Estimates, from a fitted model

Table. ML-estimated ε_0.
TiSrSi<sub>3</sub>O<sub>9</sub>: 9.2
KBr·2H<sub>2</sub>O: 5.9
Sr<sub>5</sub>Ta<sub>1.3</sub>Nb<sub>2.7</sub>O<sub>15</sub>: 37.7
RbGaI4 (P21/c): 5.9
In<sub>2</sub>SH<sub>4</sub>N<sub>4</sub>: 9.3
Ba2CuPt2O7: 10.8
TiLuO<sub>3</sub>: 15.2
LiZn0.96Mn0.04PH2O5 (Pca21): 6.3
La<sub>0.56</sub>Ba<sub>0.44</sub>TiO<sub>3</sub>: 106
Ag<sub>4</sub>ZnF<sub>6</sub>: 8.2
CaBa<sub>7</sub>O<sub>12</sub>: 17.6
NiHgSe2O6: 9.3
AsHSe<sub>2</sub>: 12.7
Dy<sub>2</sub>Te<sub>2</sub>SBr<sub>8</sub>: 8.9
MgMnSm<sub>2</sub>O<sub>6</sub>: 18.9
ZnNa<sub>3</sub>I<sub>4</sub>NO<sub>3</sub>: 6.0
CeSiNbO<sub>6</sub>: 21.3
Sr<sub>2</sub>Cu<sub>3</sub>H<sub>20</sub>C<sub>3</sub>N<sub>13</sub>: 5.9
LiGeBiS4: 29.3
WAg<sub>2</sub>S<sub>4</sub>: 6.8
Na3TaO4: 10.7
SrZrSi<sub>3</sub>O<sub>9</sub>: 8.0
Nb<sub>2</sub>TmCsO<sub>7</sub>: 40.5
Sr3MgO4: 13.3